ML-r²SCAN predicts that TaMoO4 (P63) has a Young's modulus of 221 GPa.